# Machine-learning estimates for possibly hypothetical materials

compound & symmetry & theory & specific surface energy [J/m²] \\
\hline
triclinic V$_{2}$O$_{3}$(001) surface & P$\bar{1}$ & ML-r2SCAN+U & 1.38 \\